Estimated by a model fitted to DFT

estimated HSE06 run on ZnS, +1 state of Ge_int, zinc-blende finished: kinetic barrier to long-range diffusion = 0.76 eV